Predictions of a model fitted to DFT for materials that may not exist (not first-principles results).

Formula  Space group  Functional  r²SCAN orientation-averaged coefficient of linear thermal expansion at 300 K [10⁻⁶/K]
CaLuAlO4  Pnma  ML-r2SCAN, quasi-harmonic to first order  6
CdMg2I6  P-31m  ML-r2SCAN+rVV10, quasi-harmonic to first order  22